Neural-network predictions for possibly hypothetical materials (not calculations).

| Formula | Method | Remark | Result |
|---|---|---|---|
| Sr0.5Pb0.5Hf0.25Sn0.75O3/SrZrO3 heterostructure, (001) orientation, at the in-plane lattice constant of La0.5Bi0.5In0.5Y0.5O3 | an ML model of a dielectric-dependent hybrid+SOC | this method failed a lab check | conduction band offset (SrZrO3 relative to Sr0.5Pb0.5Hf0.25Sn0.75O3) 0.8 eV |
| K0.5Ag0.5TaO3/KNbO3 heterostructure, (001) orientation, at the in-plane lattice constant of Ba0.5Ca0.5HfO3 | an ML model of a dielectric-dependent hybrid+SOC | this method failed a lab check | conduction band offset (KNbO3 relative to K0.5Ag0.5TaO3) -0.7 eV |
| NaTa0.25Sb0.75O3/K0.5Ag0.5Nb0.75Sb0.25O3 heterostructure, (001) orientation, at the in-plane lattice constant of SrHf0.75Sn0.25O3 | an ML model of a dielectric-dependent hybrid+SOC | this method failed a lab check | conduction band offset (K0.5Ag0.5Nb0.75Sb0.25O3 relative to NaTa0.25Sb0.75O3) 0.0 eV |
| β-Al0.5Ga1.5O3/β-Al0.25In0.25Ga1.5O3 on β-AlIn0.25Ga0.75O3(−201) | an ML model of a dielectric-dependent hybrid+SOC | this method failed a lab check | conduction band offset (β-Al0.25In0.25Ga1.5O3 relative to β-Al0.5Ga1.5O3) -0.2 eV |
| Ba0.5Sr0.5HfO3/YScO3 heterostructure, (001) orientation, at the in-plane lattice constant of YScO3 | an ML model of a dielectric-dependent hybrid+SOC | this method failed a lab check | conduction band offset (YScO3 relative to Ba0.5Sr0.5HfO3) 1.3 eV |
| La0.5Y0.5ScO3/LaScO3 on La0.5Y0.5ScO3(001) | an ML model of a dielectric-dependent hybrid+SOC | this method failed a lab check | conduction band offset (LaScO3 relative to La0.5Y0.5ScO3) -0.1 eV |
| β-Al1.5In0.5O3/β-Al0.75In0.25GaO3 heterostructure, (010) orientation, at the in-plane lattice constant of β-In0.25Ga1.75O3 | an ML model of a dielectric-dependent hybrid+SOC | this method failed a lab check | conduction band offset (β-Al0.75In0.25GaO3 relative to β-Al1.5In0.5O3) -0.3 eV |
| β-Al0.75In0.25GaO3/β-Al0.5Ga1.5O3 heterostructure, (010) orientation, at the in-plane lattice constant of β-Ga2O3 | an ML model of a dielectric-dependent hybrid+SOC | this method failed a lab check | conduction band offset (β-Al0.5Ga1.5O3 relative to β-Al0.75In0.25GaO3) 0.0 eV |
| BiScO3/KSbO3 heterostructure, (001) orientation, at the in-plane lattice constant of Ba0.5Ca0.5TiO3 | an ML model of a dielectric-dependent hybrid+SOC | this method failed a lab check | conduction band offset (KSbO3 relative to BiScO3) -3.1 eV |
| Ca0.5Pb0.5SnO3/K0.5Ag0.5TaO3 heterostructure, (001) orientation, at the in-plane lattice constant of PbHfO3 | an ML model of a dielectric-dependent hybrid+SOC | this method failed a lab check | conduction band offset (K0.5Ag0.5TaO3 relative to Ca0.5Pb0.5SnO3) -0.1 eV |
| Sr0.5Pb0.5HfO3/Ba0.5Sr0.5Zr0.75Sn0.25O3 heterostructure, (001) orientation, at the in-plane lattice constant of LaScO3 | an ML model of a dielectric-dependent hybrid+SOC | this method failed a lab check | conduction band offset (Ba0.5Sr0.5Zr0.75Sn0.25O3 relative to Sr0.5Pb0.5HfO3) 0.6 eV |
| LaScO3/BaSn0.25Ti0.75O3 on NdScO3(001) | an ML model of a dielectric-dependent hybrid+SOC | this method failed a lab check | conduction band offset (BaSn0.25Ti0.75O3 relative to LaScO3) -2.7 eV |
| β-Al0.75In0.5Ga0.75O3/β-Al1.25In0.5Ga0.25O3 heterostructure, (−201) orientation, at the in-plane lattice constant of β-Al0.5Ga1.5O3 | an ML model of a dielectric-dependent hybrid+SOC | this method failed a lab check | conduction band offset (β-Al1.25In0.5Ga0.25O3 relative to β-Al0.75In0.5Ga0.75O3) 0.4 eV |
| β-Al0.25In0.25Ga1.5O3/β-Al0.75In0.5Ga0.75O3 heterostructure, (010) orientation, at the in-plane lattice constant of β-Al0.5Ga1.5O3 | an ML model of a dielectric-dependent hybrid+SOC | this method failed a lab check | conduction band offset (β-Al0.75In0.5Ga0.75O3 relative to β-Al0.25In0.25Ga1.5O3) -0.1 eV |
| SrHf0.5Ti0.5O3/LaScO3 heterostructure, (001) orientation, at the in-plane lattice constant of Sr0.5Pb0.5ZrO3 | an ML model of a dielectric-dependent hybrid+SOC | this method failed a lab check | conduction band offset (LaScO3 relative to SrHf0.5Ti0.5O3) 1.6 eV |
| SrZrO3/Ba0.5Pb0.5HfO3 heterostructure, (001) orientation, at the in-plane lattice constant of LaAl0.25Sc0.75O3 | an ML model of a dielectric-dependent hybrid+SOC | this method failed a lab check | conduction band offset (Ba0.5Pb0.5HfO3 relative to SrZrO3) -0.9 eV |
| β-AlGaO3/β-In0.5Ga1.5O3 heterostructure, (001) orientation, at the in-plane lattice constant of β-In0.25Ga1.75O3 | an ML model of a dielectric-dependent hybrid+SOC | this method failed a lab check | conduction band offset (β-In0.5Ga1.5O3 relative to β-AlGaO3) -1.1 eV |
| NaSbO3/KTaO3 heterostructure, (001) orientation, at the in-plane lattice constant of CaZrO3 | an ML model of a dielectric-dependent hybrid+SOC | this method failed a lab check | conduction band offset (KTaO3 relative to NaSbO3) 1.3 eV |
| BaHf0.75Ti0.25O3/Sr0.5Ca0.5HfO3 heterostructure, (001) orientation, at the in-plane lattice constant of SrSnO3 | an ML model of a dielectric-dependent hybrid+SOC | this method failed a lab check | conduction band offset (Sr0.5Ca0.5HfO3 relative to BaHf0.75Ti0.25O3) 1.7 eV |
| β-Al0.5In0.5GaO3/β-Al1.5In0.25Ga0.25O3 on β-Ga2O3(−201) | an ML model of a dielectric-dependent hybrid+SOC | this method failed a lab check | conduction band offset (β-Al1.5In0.25Ga0.25O3 relative to β-Al0.5In0.5GaO3) 0.9 eV |
| β-Al1.5In0.5O3/β-Al0.5In0.25Ga1.25O3 heterostructure, (001) orientation, at the in-plane lattice constant of β-Ga2O3 | an ML model of a dielectric-dependent hybrid+SOC | this method failed a lab check | conduction band offset (β-Al0.5In0.25Ga1.25O3 relative to β-Al1.5In0.5O3) -0.6 eV |
| Ba0.5Pb0.5Hf0.25Ge0.75O3/PbHfO3 heterostructure, (001) orientation, at the in-plane lattice constant of KNbO3 | an ML model of a dielectric-dependent hybrid+SOC | this method failed a lab check | conduction band offset (PbHfO3 relative to Ba0.5Pb0.5Hf0.25Ge0.75O3) 0.1 eV |
| PbTiO3/Sr0.5Ca0.5ZrO3 heterostructure, (001) orientation, at the in-plane lattice constant of PbSnO3 | an ML model of a dielectric-dependent hybrid+SOC | this method failed a lab check | conduction band offset (Sr0.5Ca0.5ZrO3 relative to PbTiO3) 2.1 eV |
| AgNbO3/PbTiO3 heterostructure, (001) orientation, at the in-plane lattice constant of Ba0.5Pb0.5TiO3 | an ML model of a dielectric-dependent hybrid+SOC | this method failed a lab check | conduction band offset (PbTiO3 relative to AgNbO3) 0.5 eV |